| compound | space group | theory | result |
|---|---|---|---|
| Y<sub>21</sub>AlIn<sub>6</sub>Pd<sub>12</sub> | P4/mmm, tetragonal | ML-r2SCAN meta-GGA | plasma frequency ω<sub>p</sub> 3.1 eV |
| La<sub>2</sub>MgPd<sub>4</sub>Si<sub>3</sub> | P31m, trigonal | ML-r2SCAN meta-GGA | plasma frequency ω<sub>p</sub> 3.9 eV |
| Ba<sub>7</sub>Y<sub>7</sub>SnTeAu<sub>9</sub> | C2/m, monoclinic | ML-r2SCAN+rVV10 | plasma frequency ω<sub>p</sub> 1.9 eV |
| Ca<sub>3</sub>YAl<sub>6</sub>Ag<sub>2</sub>Pd<sub>6</sub>O<sub>2</sub> | Pmmm, orthorhombic | ML-r2SCAN meta-GGA | plasma frequency ω<sub>p</sub> 4.1 eV |
| NbCoAgAl | F-43m, cubic | ML-r2SCAN meta-GGA | plasma frequency ω<sub>p</sub> 1.4 eV |
| Si<sub>7</sub>Tc<sub>10</sub>Mo<sub>3</sub> | Cm, monoclinic | ML-r2SCAN meta-GGA | plasma frequency ω<sub>p</sub> 2.7 eV |
| Ca<sub>5</sub>Al<sub>9</sub> | R-3m, rhombohedral | ML-r2SCAN meta-GGA | r2SCAN plasma frequency 3.5 eV |
| CaNbZnS<sub>4</sub> | F-43m, cubic | ML-r2SCAN, from the Fermi surface | average plasma frequency ω<sub>p</sub> 1.4 eV |